Task: estimate the ML-r2SCAN+rVV10 result for rhombohedral Sr₂Ba₄Te₃N₂ (R3̄c, no. 167).
Answer: mean phonon frequency 130 cm-1

Q: What does ML-DFT (r2SCAN) give for rhombohedral Th₆YScH₆O₁₈ (R3̄, no. 148)?
A: The mean phonon frequency is 545 cm-1.

Q: What does ML-r2SCAN+U give for Li14Mn2O9 (P-3)?
A: The mean phonon frequency is 409 cm-1.

Task: estimate the ML-DFT (r2SCAN) result for triclinic In₂Sc₃CsSe₆ (P1̄, no. 2).
Answer: mean phonon frequency 126 cm-1

Task: estimate the ML-DFT (r2SCAN) result for monoclinic IrSrCa₃O₆ (C2/c, no. 15).
Answer: mean phonon frequency 297 cm-1

Task: estimate the ML-r2SCAN+U result for monoclinic RuNiNa₄O₆ (C2, no. 5).
Answer: mean phonon frequency 332 cm-1

Task: estimate the ML-r2SCAN+rVV10 result for tetragonal GaAlSc₂Te₆ (P4/mnc, no. 128).
Answer: mean phonon frequency 136 cm-1

Task: estimate the ML-DFT (r2SCAN) result for trigonal FeRuAgO₆ (P3̄1c, no. 163).
Answer: mean phonon frequency 345 cm-1